Approximate values: calculated results with some random noise added.

The approximate HSE06 + SOC prediction for the hole barrier from the first layer into the second of the junction between AlAs1−xPx (x = 0.5) and AlxGa1−xP (x = 0.1875), pseudomorphic on GaP(001) is about 0.01 eV.
Here the hole barrier from the first layer into the second for the junction between In0.25Al0.75As0.6875P0.3125 and Al0.9375Ga0.0625As0.8125P0.1875, pseudomorphic on GaAs(001) is given by approximate HSE06 + SOC as about -0.12 eV.
In this work, the hole barrier from the first layer into the second for the junction between AlxGa1−xP (x = 0.4375) and AlxGa1−xP (x = 0.6875), pseudomorphic on GaP(001) at the approximate HSE06 + SOC level is about 0.11 eV.
We report the approximate dielectric-dependent hybrid + SOC hole barrier from the first layer into the second for the junction between SrxPb1−xTiO3 (x = 0.5) and SrZrxSn1−xO3 (x = 0.5), pseudomorphic on KTa0.5Nb0.5O3(001) as about 1.7 eV.
This section concerns the junction between AlAs1−xPx (x = 0.0625) and InxAl1−xP (x = 0.4375), pseudomorphic on AlAs0.9375P0.0625(001), whose hole barrier from the first layer into the second in approximate HSE06 + SOC is 0.40 eV.
In approximate HSE06 + SOC, the hole barrier from the first layer into the second associated with Hg0.1875Cd0.8125S/Cd0.4375Mg0.5625S on Hg0.1875Cd0.8125S(001) is about 0.6 eV.
Turning to MgTe/CdSe0.4375Te0.5625 on CdTe(001), the approximate HSE06 + SOC hole barrier from the first layer into the second amounts to about -0.5 eV.
